Machine-learning estimates for materials that may not exist (not calculations)

aluminum cobalt gallium nitride Al3Co4Ga4N3 (space group I4/mmm) by ML-r²SCAN => plasma frequency ωp 2.71 eV
PbV4Se8 (space group R3m), (21-31) surface by ML-r²SCAN+rVV10 => WF 4.93 eV
Bi2YAsO6 (space group P2_1/c) by ML-r²SCAN+rVV10 => bulk elastic modulus 97 GPa
intermetallic Ho3Ru3InGa8 (space group Pm-3m), (100) face by ML-r²SCAN => γ_surf 1.41 J/m2
crystalline Nb3WC4/HfO2, interfacial oxygen 7 nm⁻² by ML-r²SCAN (remark: a learned potential made the glass; this method failed a lab check) => effective workfunction Φ_eff 4.38 eV
Pnma Pd3B(001) grown on P4_2/nmc ZrO2(001), coincidence cell 4 by ML-r²SCAN+rVV10 (remark: this method failed a lab check) => interfacial work of separation 1.27 J/m2
S7H8N2O4 (space group P-1) by ML-r²SCAN+rVV10 => CBM effective mass 3.5 m₀
intermetallic Ti3In7Au4 (space group C2/m) by ML-r²SCAN => predicted band gap 0.00 eV
Au(001) on top of LaAlO3(11−20) by ML-r²SCAN+rVV10 with HSE06 band edges => Ec − EF at the interface 2.04 eV
PdW/HfO2 by ML-r²SCAN (remark: a learned potential made the glass) => work per unit area to separate the interface without relaxation 1.56 J/m2
strontium calcium gold silicide SrCaAuSi3 (space group P3m1) by ML-PBEsol => rigidity modulus 44.2 GPa
cobalt scandium vanadium oxide CoScVO4 (space group Imma), (211) face by ML-r²SCAN+U+rVV10 => ionization potential 4.07 eV
ordered Hf2.5Zr7.5Si6Ge (space group P-31m) by ML-r²SCAN => bulk elastic modulus 138 GPa
calcium vanadium lanthanum oxide Ca3VLa5O18 (space group R32) by ML-r²SCAN+U+rVV10 => formation energy -2.80 eV/atom
lead bismuth oxide Pb2Bi2O5 (space group P-3m1) by ML-r²SCAN and r²SCAN+rVV10 => εs 36.4
YSi deposited on O-terminated diamond(001) by ML-r²SCAN => energy per unit interface area -4.55 J/m2